Estimated by a model fitted to DFT

ML-predicted r²SCAN gives W_i diffusion in β-gallia (3+ charge state) a migration barrier of 1.59 eV.
estimated HSE gives Br_O–K_i in anatase titania (remark: shallow levels aren't counted) a charge-state transition level (4+/2+) referenced to the VBM of 0.94 eV.
ML-HSE predicts that As_O–H_i in monoclinic hafnium dioxide [No. 14] has a binding energy for (As_O-H_i) (q = +6) formed from As_O (q = +5) + H_i (q = +1) (energy cost of separating the pair) of -0.74 eV.
ML-estimated HSE gives Nb on Zr's site next to interstitial Be in monoclinic ZrO2 [P21/c] a binding energy for neutral pair from neutral constituents (energy cost of separating the pair) of 0.41 eV.
ML-HSE predicts that oxygen-vacancy-assisted migration of oxygen-site phosphorus in bixbyite yttrium(III) oxide (1- charge state) has a migration barrier of 2.94 eV.
ML-predicted HSE gives Hf_Al–Si_N in aluminium nitride a binding energy for p-type limit, EF = Ev (energy cost of separating the pair) of -1.19 eV.
ML-HSE predicts that In_Ga–Sn_Ga in gallium(III) nitride has a binding energy for neutral pair from neutral constituents (energy cost of separating the pair) of -0.02 eV.
estimated r²SCAN predicts that Se migration by the interstitial mechanism in La2O3 [P-3m1] (hexagonal, charge +2) has a migration barrier of 1.46 eV.
ML-predicted HSE gives Nb_W–Nb_W in 2H-tungsten disulphide a binding energy for n-type limit, EF = Ec (energy cost of separating the pair) of -0.63 eV.
ML-estimated HSE predicts that La_In–N_As in CuAu-I ordered InGaAs2 (an ordered alloy) has a binding energy for (La_In-N_As) (q = 0) formed from La_In (q = 0) + N_As (q = 0) (energy cost of separating the pair) of 0.56 eV.
surrogate HSE predicts that Ti_Hf–Zn_Zr in hafnium zirconate [No. 7] (an ordered alloy) (remark: shallow levels aren't counted) has a charge-state transition level (2+/+) referenced to the VBM of 0.43 eV.
surrogate HSE predicts that Cd_Al–Be_i in α-aluminium oxide [No. 167] (remark: shallow levels aren't counted) has a charge-state transition level (2+/+) referenced to the VBM of 0.15 eV.
surrogate HSE predicts that Be_Ga–Fe_Ga in gallium(III) arsenide (remark: shallow levels aren't counted) has a charge-state transition level (−/2−) referenced to the VBM of 0.8 eV.
surrogate HSE gives Si_Ge–Cu_i in germanium a binding energy for (Si_Ge-Cu_i) (q = +1) formed from Si_Ge (q = 0) + Cu_i (q = +1) (energy cost of separating the pair) of 0.04 eV.
ML-HSE gives F_C–O_C in 4H-carborundum a binding energy for (F_C-O_C) (q = +2) formed from F_C (q = +1) + O_C (q = +1) (energy cost of separating the pair) of 0.57 eV.
ML-predicted HSE gives O_Se–Sn_W in 2H-tungsten(IV) selenide a binding energy for neutral pair from neutral constituents (energy cost of separating the pair) of 0.23 eV.
ML-HSE gives Hf_Si–Li_i in beta-trisilicon tetranitride a binding energy for (Hf_Si-Li_i) (q = -2) formed from Hf_Si (q = -1) + Li_i (q = -1) (energy cost of separating the pair) of 0.83 eV.
ML-estimated HSE gives Al_Si–C_Si in zinc-blende SiGe (an ordered alloy) a binding energy for (Al_Si-C_Si) (q = -1) formed from Al_Si (q = -1) + C_Si (q = 0) (energy cost of separating the pair) of 0.08 eV.
ML-HSE gives v_Si–C_i in elemental silicon a binding energy for (v_Si-C_i) (q = +1) formed from v_Si (q = 0) + C_i (q = +1) (energy cost of separating the pair) of 3.17 eV.
ML-estimated HSE predicts that P_O–F_i in zinc(II) oxide (remark: shallow levels aren't counted) has a charge-state transition level (2+/+) referenced to the VBM of 1.04 eV.
estimated r²SCAN gives Mn_i diffusion in bixbyite scandium(III) oxide (neutral charge state) a migration barrier of 0.83 eV.
estimated HSE gives a vacancy of Ge next to interstitial Co in alpha-quartz GeO2 [P3121] (remark: shallow levels aren't counted) a charge-state transition level (0/−) referenced to the VBM of 3.56 eV.
estimated r²SCAN gives As_i diffusion in rhombohedral lanthanum aluminum oxide (5+ charge state) a migration barrier of 2.74 eV.
estimated HSE gives a substitutional phosphorus impurity adjacent to a substitutional vanadium impurity in diamond (carbon) a binding energy for (P_C-vanadium_C) (q = +1) formed from P_C (q = +1) + vanadium_C (q = 0) (energy cost of separating the pair) of -0.7 eV.